crystal & symmetry & case & method & remark & result \\
\hline
KLaTi$_3$Si$_6$Sn$_3$As$_6$ & No. 160 & - & ML-r²SCAN & - & enthalpy of formation -0.49 eV/atom \\
KLaSe$_2$ & No. 166 & - & ML-r2SCAN+rVV10 & without LO-TO splitting & ω$_{max}$(Γ) 172 1/cm \\
Ti-O-N glass (N/(N+O) = 0.19) & - & - & ML-r²SCAN & a learned potential made the glass & static k value 34.9 \\
SnTeS & No. 5 & - & ML-r²SCAN & - & estimated band gap 1.23 eV \\
AgZn$_2$AlS$_4$ & No. 121 & H$_\text{i}$, under the most favorable growth conditions for the defect & ML-r2SCAN with HSE06 band edges & further charges may be stable & energy of defect formation with the Fermi level at the gap centre 1.79 eV \\
Sr$_8$CaZn$_4$Re$_3$O$_{24}$ & No. 221 & - & ML-HSE06 & - & estimated band gap 0.00 eV \\
Tl in Ir at 900 K & - & - & ML-r²SCAN & - & grain boundary segregation free energy -1.10 eV \\
Zr3VS8 & C2/m & - & ML-HSE06 & - & estimated band gap 0.81 eV \\
BaGa$_4$HgS$_4$ & No. 160 & - & ML-r2SCAN, over all directions & - & conduction-band effective mass 0.277 mₑ \\
KRbBa$_6$Tl$_2$Ga$_2$O$_{12}$ & No. 4 & - & ML-HSE06 & - & estimated band gap 2.71 eV \\
HgSe & No. 154 & H$_\text{i}$ & ML-HSE06 & further charges may be stable & charge-state transition level (+/0) referenced to the VBM 1.41 eV \\
Ba on an AlAs(001) substrate & - & - & ML-r²SCAN & - & interface energy E$_{int}$ -1.65 J m⁻² \\